Surrogate-model predictions

Compound & Symmetry & System & Functional & Remark & Result \\
\hline
tetragonal ZrO$_{2}$ (zirconium oxide) & P4$_{2}$/nmc & $\mathrm{V_{O}}$-mediated $\mathrm{As_{O}}$ diffusion, tetragonal, singly negative & ML-r2SCAN meta-GGA & - & migration barrier 2.99 eV \\
monoclinic InGaZnO$_{4}$ (indium gallium zinc oxide) & P2/m & complex formed by zinc-site magnesium and an oxygen interstitial, ordered alloy phase & surrogate HSE06 hybrid DFT & - & binding energy (positive if they attract) (Mg_Zn(0) + O_i(+1) + h⁺ → Mg_Zn–O_i(+2)) 0.29 eV \\
GaN (gallium nitride) & - & complex formed by gallium-site yttrium and a nitrogen interstitial & estimated HSE06 hybrid DFT & - & binding energy (positive if they attract) (Fermi level at the conduction band's bottom) 0.52 eV \\
monoclinic HfO$_{2}$ (hafnium oxide) & P2$_{1}$/c & interstitial ruthenium diffusion, monoclinic, singly positive & ML-estimated HSE06 hybrid DFT & - & migration barrier 3.15 eV \\
Si & - & complex formed by platinum at a substitutional site and an interstitial manganese atom & ML-estimated HSE06 hybrid DFT & - & binding energy (positive if they attract) (Fermi level at mid-gap) 1.27 eV \\
beta-Ga2O3 & C2/m & S on O's site next to Se on O's site & estimated HSE06 hybrid DFT & shallow levels aren't counted & transition level below conduction band (+2/0) 2.26 eV \\
zircon-type HfSiO$_{4}$ & - & complex formed by hafnium-site lanthanum and hafnium-site zirconium & ML-estimated HSE06 hybrid DFT & shallow levels aren't counted & transition level above valence band (+1/0) 0.3 eV \\
AlN (aluminum nitride) & - & complex formed by aluminum-site cadmium and aluminum-site tantalum & ML-predicted HSE06 hybrid DFT & - & binding energy (positive if they attract) (between neutral defects) 4.18 eV \\
3C-SiC & F-43m & In on C's site next to O on C's site & ML-estimated HSE06 hybrid DFT & - & binding energy (positive if they attract) (Fermi level at the conduction band's bottom) 1.42 eV \\
low quartz (SiO$_{2}$) & - & complex formed by oxygen-site nitrogen and oxygen-site selenium & ML-predicted HSE06 hybrid DFT & shallow levels aren't counted & transition level above valence band (+1/0) 2.97 eV \\
α-Al$_{2}$O$_{3}$ & R$\bar{3}$c & complex formed by aluminum-site phosphorus and aluminum-site tin & ML-estimated HSE06 hybrid DFT & - & binding energy (positive if they attract) (P_Al(0) + Sn_Al(-1) → P_Al–Sn_Al(-1)) 1.33 eV \\
zinc-blende SiGe & F-43m & Ag on Ge's site next to N on Si's site, an ordered alloy & ML-HSE06 hybrid DFT & - & binding energy (positive if they attract) (between neutral defects) 1.56 eV \\
anatase TiO2 & I41/amd & Ag on Ti's site next to interstitial O & surrogate HSE06 hybrid DFT & - & binding energy (positive if they attract) (Fermi level at mid-gap) 0.45 eV \\
diamond (C) & - & complex formed by oxygen at a substitutional site and platinum at a substitutional site & ML-predicted HSE06 hybrid DFT & - & binding energy (positive if they attract) (O_C(-1) + Pt_C(-1) → O_C–Pt_C(-2)) 4.38 eV \\